Estimates for ideal, clean interfaces

1. P63/mmc Re(10-11) on R-3m Ba3P2O8(0001): ML-r²SCAN+rVV10 (remark: this method failed a lab check: work of separation) work of separation per unit area 0.8 J m-2
2. Pnma LaBO3 (011) on R-3m Bi2GeTe4 (0001): ML-r²SCAN+rVV10 work of separation per unit area 0.3 J m-2